{"compound": "monoclinic CuSbTe", "space_group": "C2/m, #12", "system": "(100) surface", "method": "ML-r2SCAN meta-GGA", "meta-GGA (r2SCAN) adsorption energy for *O [eV]": 1.22}
{"compound": "orthorhombic LiY₉Cu₂S₁₂", "space_group": "Cmmm, #65", "system": "(010) surface", "method": "an ML model of the study of adsorption in HSE06+D4 (starting from r2SCAN's structures)", "E_ads(H) from HSE06+D4 [eV]": 0.16}
{"compound": "hexagonal LaW₉O₂₈", "space_group": "P6mm, #183", "system": "(101̄2) surface", "method": "ML-RPBE", "DFT-RPBE adsorption energy E_ads of H [eV]": -0.66}
{"compound": "trigonal Mg₁₂Cd₇Au₂", "space_group": "P3, #143", "system": "(0001) surface", "method": "an ML model of the study of adsorption in HSE06 (starting from r2SCAN's structures)", "energy of adsorption of OH from the Heyd–Scuseria–Ernzerhof (HSE06) functional [eV]": -1.36}
{"compound": "LiZn2AuS4", "space_group": "P-42m", "system": "(001) surface", "method": "an ML model of the study of adsorption in HSE06+D4 (starting from r2SCAN's structures)", "CO adsorption energy (HSE06+D4) [eV]": -0.47}
{"compound": "Ca2Mg6SnP6", "space_group": "R-3", "system": "(11-20) surface", "method": "an ML model of the study of adsorption in HSE06+D4 (starting from r2SCAN's structures)", "E_ads(H) from HSE06+D4 [eV]": 0.14}
{"compound": "orthorhombic Cs₃As₃PNO₁₂", "space_group": "Fmmm, #69", "system": "(101) surface", "method": "ML-RPBE", "RPBE adsorption energy of CO [eV]": -0.24}
{"compound": "trigonal Ba₃Gd₂WO₉", "space_group": "P3̄m1, #164", "system": "(101̄0) surface", "method": "an ML model of the study of adsorption in HSE06 (starting from r2SCAN's structures)", "energy of hydrogen adsorption with the Heyd–Scuseria–Ernzerhof (HSE06) functional [eV]": -0.13}
{"compound": "tetragonal Gd₆LuScO₁₂", "space_group": "I4₁/amd, #141", "system": "(101) surface", "method": "an ML model of the study of adsorption in HSE06 (starting from r2SCAN's structures)", "energy of adsorption of CO from the Heyd–Scuseria–Ernzerhof (HSE06) functional [eV]": -0.61}
{"compound": "hexagonal Fe₂GaC", "space_group": "P6₃/mmc, #194", "system": "(101̄0) surface", "method": "ML-r2SCAN meta-GGA", "meta-GGA (r2SCAN) adsorption energy for *H [eV]": -0.22}
{"compound": "monoclinic Sr₆CrRu₂O₁₂", "space_group": "C2/m, #12", "system": "(201̄) surface", "method": "ML-RPBE", "DFT-RPBE adsorption energy E_ads of O [eV]": 1.41}
{"compound": "monoclinic Rb₃Cr₇O₁₂", "space_group": "C2/m, #12", "system": "(401) surface", "method": "an ML model of the study of adsorption in HSE06 (starting from r2SCAN's structures)", "energy of hydrogen adsorption with the Heyd–Scuseria–Ernzerhof (HSE06) functional [eV]": -0.34}
{"compound": "trigonal In₄C₆Te₅", "space_group": "P3̄m1, #164", "system": "(011̄2) surface", "method": "ML-RPBE", "RPBE adsorption energy of NH₂ [eV]": -0.03}
{"compound": "trigonal MnAg₃In₄", "space_group": "P3m1, #156", "system": "(0001) surface", "method": "ML-RPBE", "RPBE adsorption energy of CO [eV]": -0.18}
{"compound": "RaNiO2", "space_group": "Cmc21", "system": "(100) surface", "method": "ML-RPBE", "DFT-RPBE adsorption energy E_ads of H [eV]": -0.31}
{"compound": "tetragonal In₂SiS", "space_group": "I4̄2d, #122", "system": "(110) surface", "method": "an ML model of the study of adsorption in HSE06+D4 (starting from r2SCAN's structures)", "CO adsorption energy (HSE06+D4) [eV]": -0.57}
{"compound": "AlZnIr8Pd3Rh3", "space_group": "P4/mmm", "system": "(112) surface", "method": "an ML model of the study of adsorption in HSE06+D4 (starting from r2SCAN's structures)", "OH adsorption energy (HSE06+D4) [eV]": -0.21}
{"compound": "trigonal Sc₂Ga₄O₉", "space_group": "P3̄c1, #165", "system": "(0001) surface", "method": "an ML model of the study of adsorption in HSE06 (starting from r2SCAN's structures)", "energy of fluorine adsorption with the Heyd–Scuseria–Ernzerhof (HSE06) functional [eV]": 1.51}
{"compound": "triclinic PrMnNi₃Ge₂O₁₀", "space_group": "P1̄, #2", "system": "(1̄11) surface", "method": "an ML model of the study of adsorption in HSE06 (starting from r2SCAN's structures)", "energy of adsorption of CO from the Heyd–Scuseria–Ernzerhof (HSE06) functional [eV]": -0.66}
{"compound": "NiAuTe", "space_group": "P1", "system": "(1-10) surface", "method": "ML-BEEF-vdW, on RPBE's structures", "energy of adsorption E_ad of oxygen at the BEEF-vdW level [eV]": 1.75}
{"compound": "Mn11Ge8", "space_group": "Pnma", "system": "(001) surface", "method": "ML-RPBE", "DFT-RPBE adsorption energy E_ads of S [eV]": -1.72}
{"compound": "InPd3", "space_group": "Pm-3m", "system": "(111) surface", "method": "ML-RPBE", "DFT-RPBE adsorption energy E_ads of O [eV]": 1.56}
{"compound": "trigonal Pt₂Al₃", "space_group": "P3̄m1, #164", "system": "(0001) surface", "method": "ML-RPBE", "RPBE adsorption energy of CH₃ [eV]": 0.69}
{"compound": "hexagonal V₆Cr₃InGa₂Se₉", "space_group": "P6₃/m, #176", "system": "(101̄4) surface", "method": "an ML model of the study of adsorption in HSE06+D4 (starting from r2SCAN's structures)", "OH adsorption energy (HSE06+D4) [eV]": -1.26}